Formula & Space group & Theory & Remark & Result \\
\hline
VH$_2$/AlGaN$_2$(0001) & - & ML-r2SCAN with HSE06 band edges & this method failed a lab check & E$_c$ − E$_F$ at the interface 1.52 eV \\
orthorhombic Pd$_3$Te$_2$(110) contact on 4H SiC(11$\bar{2}$0) & - & ML-r2SCAN+rVV10 with HSE06 band edges & this method failed a lab check & E$_c$ − E$_F$ at the interface 1.73 eV \\
hexagonal MoSe$_2$(0001)/fcc Cu(100) junction, fit 4 & - & ML-r2SCAN+rVV10 & this method failed a lab check & interfacial work of separation 1.05 J/m2 \\
Pb(111) on an olivine-structured BeAl$_2$O$_4$(100) substrate & - & ML-r2SCAN+rVV10 with HSE06 band edges & - & E$_c$ − E$_F$ at the interface 4.86 eV \\
Sr3BiFe4O12 & Im-3m & ML-r2SCAN+U & - & plasma frequency ω$_p$ 2.89 eV \\
crystalline NbPt on amorphous HfSiO4 & - & ML-DFT-r2SCAN & a learned potential made the glass & work of adhesion W$_{ad}$ for rigid separation 2.20 J/m2 \\
hexagonal Ho$_3$AsSeO & P6$_3$mc & ML-r2SCAN+rVV10 & - & E$_f$ -2.34 eV per atom \\
P63/mmc TaS2(0001) on P42/mnm SnO2(100) & - & ML-r2SCAN+rVV10 with HSE06 band edges & this method failed a lab check & E$_c$ − E$_F$ at the interface 0.25 eV \\